Estimated by a model fitted to DFT

## α-Al2O3, single C atom replacing Al as a nearest neighbour of Lu occupying one Al site
ML-HSE06 results
fixed-charge binding energy for C_Al(-3) + Lu_Al(0) + e⁻ → C_Al–Lu_Al(-4): 2.23 eV

## monoclinic HfO2, complex of a B_Hf substitution and a tungsten atom occupying a hafnium site
estimated HSE06 results
binding energy (positive if they attract) (B_Hf(0) + W_Hf(+2) → B_Hf–W_Hf(+2)): 0.63 eV

## zinc-blende ZnTe, Na on Zn's site next to interstitial Cl
surrogate HSE06 results
binding energy (positive if they attract) (Na_Zn(-1) + Cl_i(-1) → Na_Zn–Cl_i(-2)): -0.02 eV

## wurtzite GaN in P63mc, Y atom occupying a Ga site paired with a H interstitial
ML-predicted HSE06 results
stabilization energy of the pair in Y_Ga(0) + H_i(-1) → Y_Ga–H_i(-1): 0.55 eV

## zinc-blende GaAs, substitutional Ga on the As site paired with P substituting for Ga at nearest-neighbour distance
ML-predicted HSE06 results
binding energy (positive if they attract) (Ga_As(-1) + P_Ga(+2) → Ga_As–P_Ga(+1)): 1.56 eV

## monoclinic Ga2O3, Sn on Ga's site next to interstitial Ni
ML-estimated HSE06 results
binding energy (positive if they attract) (Sn_Ga(+1) + Ni_i(+1) → Sn_Ga–Ni_i(+2)): -0.54 eV

## zinc-blende BAs, Mg_B-Sn_B complex
ML-HSE06 results
energy lowering upon pairing, Mg_B(-1) + Sn_B(+1) → Mg_B–Sn_B(0): 0.29 eV

## α-quartz SiO2, Y_Si-K_i pair
surrogate HSE06 results
reaction energy gain for Y_Si(0) + K_i(+1) → Y_Si–K_i(+1): 0.83 eV

## anatase TiO2, nearest-neighbor pair of substitutional beryllium on the titanium sublattice and aluminum substituting for titanium
surrogate HSE06 results
complex binding energy, Al_Ti(-1) + Be_Ti(-2) → Al_Ti–Be_Ti(-3): -0.04 eV

## Hf0.5Zr0.5O2 in hafnia's polar orthorhombic form, with Hf and Zr in alternate (001) planes, Ge_Hf-Ti_Zr pair
ML-estimated HSE06 results
reaction energy gain for Ge_Hf(+1) + Ti_Zr(0) → Ge_Hf–Ti_Zr(+1): 0.24 eV

## wurtzite AlN, In_Al-O_N complex
ML-predicted HSE06 results
binding energy of the +1 complex: 0.15 eV

## zinc-blende GaP in F-43m, Zn at a site normally held by Ga directly beside the Cu_i defect
ML-HSE06 results
fixed-charge binding energy (q = 0): 0.62 eV